compound, symmetry, case, functional, remark, result
K(110) on S-ended Ti2SC(0001) (211 MAX structure), -, -, ML-r2SCAN+rVV10, this method failed a lab check, W_sep 1.39 J m⁻²
"tetragonal InGaSb₂(112) [zincblende (110)]/tetragonal BaSe₃(100) heterointerface, lattice match 2", -, -, ML-r2SCAN+rVV10 with HSE06 band edges, -, valence band offset ΔEv (positive if lower in BaSe₃) 1.27 eV
Ag1 La3 Sr3, Cmcm, (001)-oriented surface, ML-DFT (r2SCAN), -, surface energy γ 0.55 J m⁻²
C₈H₁₅ClN₄O₃, P1̄, -, ML-hybrid DFT (HSE06), -, estimated E_gap 4.47 eV
Ga15WSe16S8, Cm, -, ML-r2SCAN+rVV10, -, heat of formation -0.64 eV/atom
double perovskite Sr₂TmSbO₆, -, -, ML-hybrid DFT (HSE06), -, electronic dielectric constant 3.59
Co1 Mn2 Pt1, P4/mmm, -, ML-DFT (r2SCAN), -, estimated E_gap 0.00 eV
Mg1 Se1, P6₃mc, "V_{Mg} center, at the chemical potential limit most favorable to the defect", ML-r2SCAN+rVV10 with HSE06 band edges, further charges may be stable, defect formation enthalpy with the Fermi energy at midgap 1.81 eV
ordered K₀.₂₅Rb₀.₇₅VCl₄O, C2, (110)-oriented surface, ML-r2SCAN+rVV10, -, surface energy γ 0.16 J m⁻²
Ba1 Ca6 O27 Si9 Sr2, Cm, -, ML-r2SCAN+rVV10, -, elastic shear modulus 45.8 GPa
In0.5Ga0.5P/In0.5Al0.5As0.0625Sb0.9375 on In0.4375Ga0.5625As(001), -, -, ML-HSE06+SOC, this method failed a lab check, conduction band offset ΔEc (positive if lower in In₀.₅Ga₀.₅P) 0.29 eV
ScSbS, P213, "Sb vacancy, in the growth that favours it most", ML-r2SCAN with HSE06 band edges, further charges may be stable, defect formation enthalpy with the Fermi energy at midgap 1.06 eV